Estimates, from a fitted model

Each compound, then its ML-estimated band-gap energy [eV]
AgPSe3 1.89
O(NCSe)2 2.66
SnCl 1.93
Cu2GeSe2.05S0.95 1.14
AgCuAl2S4 3.31
YTmS3 (Pnma, orthorhombic) 2.50
PbTe0.49Se0.51 0.24
La9Cu3SnBi3Se22 1.32
KDyTi2O6 3.29
LiEuTaSe4 1.51
V2Tl4Te11 0.45
MnNF6O2 3.11
Zn5Al4Se17Pt6 1.51
AgAl0.19Ga0.81O2 2.58
LaAlOSe2 2.61
Al2FeS4 1.93
BaY2Zr3O10 5.01
Al1.02In1.96Ga1.02P3.94As0.06 2.19
NiBi2Te4 0.03
CsNaCl2 7.88
AgCdPS3 2.58
As2SSe2 (C2/m, monoclinic) 1.56
In2Bi13I3O21 2.54
Ba6Eu2Ti4O17 3.33
Na2PdS2O8 2.42
CoP2O5N 3.77
PrTaBa2O6 4.28
CoAgSe2 0.42
Ga0.93In0.07Se 2.00
NaGaSe2 2.93
Y2Be2Bi2O7Cl2 3.30
Sn0.8Te0.9Pb0.2Se0.1 0.13